{"compound": "monoclinic LaCo₁₁Al", "space_group": "C2/m, monoclinic", "method": "ML-DFT-r2SCAN", "small-sphere absorption in water over the 400–700 nm range [μm²/μm³]": 14}
{"compound": "orthorhombic Ca₂Au₆P₅", "space_group": "Cccm, orthorhombic", "method": "ML-DFT-r2SCAN", "ε2^inter(1 eV)": 17}
{"compound": "hexagonal Dy(OH)₃ (dysprosium hydroxide)", "space_group": "P6₃/m, hexagonal", "method": "ML-DFT-r2SCAN", "electron polaron binding energy [meV]": 182}
{"compound": "tetragonal CdIn₁₆Sn₄Pd₃", "space_group": "I4₁/amd, tetragonal", "method": "ML-DFT-r2SCAN", "reflectance (λ = 650 nm) [%]": 79}
{"compound": "orthorhombic CsGaOTe", "space_group": "Cmcm, orthorhombic", "method": "ML-r²SCAN+rVV10", "magnetic moment per atom [Bohr magnetons per atom]": 0.00}
{"compound": "YRuSn3", "space_group": "I4mm", "method": "ML-DFT-r2SCAN", "ρλ figure of merit along the worst transport axis [×10⁻¹⁶ Ω m²]": 27}
{"compound": "hexagonal Ba₇Y₇Cu₂₈Ag₅Au₄", "space_group": "P6/mmm, hexagonal", "method": "ML-DFT-r2SCAN", "elastic tensor component C11 [GPa]": 115}
{"compound": "Mg3ScBe3B3S12", "space_group": "P21212", "method": "ML-r²SCAN+rVV10", "estimated slope of the minimum direct gap vs. ln(V/V0) [eV]": 0.6}
{"compound": "tetragonal TiRuSi₂As₂", "space_group": "P4mm, tetragonal", "method": "ML-DFT-r2SCAN", "ε2^inter(2 eV)": 19}
{"compound": "film of hexagonal Zr (101̄0) on hexagonal AlB₂ (101̄2)", "method": "ML-r²SCAN+rVV10", "shortest distance across the interface [Å]": 2.3}
{"compound": "monoclinic LaLu₃Cr₂N₆", "space_group": "Pm, monoclinic", "method": "ML-DFT-r2SCAN", "magnetisation μ0M [T]": 0.00}
{"compound": "Sc2RuGa5", "space_group": "P4/mmm", "method": "ML-DFT-r2SCAN", "minimum plasma energy ħω_p [eV]": 4.3}
{"compound": "cubic U₄VSi₁₂", "space_group": "Im3̄m, cubic", "method": "ML-DFT-r2SCAN", "density of electronic states at εF [per eV per atom]": 0.57}
{"compound": "monoclinic Ca₂GdCd₃In₃", "space_group": "C2/m, monoclinic", "method": "ML-DFT-r2SCAN", "reflectance (λ = 633 nm) [%]": 61}
{"compound": "rhombohedral CaMgP₂Se₆", "space_group": "R3, rhombohedral", "method": "ML-r²SCAN+rVV10 and r²SCAN", "largest piezoelectric shear constant d [pC/N]": 4}
{"compound": "orthorhombic ordered PdAl₀.₅Ga₀.₅", "space_group": "Fmmm, orthorhombic", "method": "ML-DFT-r2SCAN", "SOC-corrected formation energy [eV per atom]": -0.7}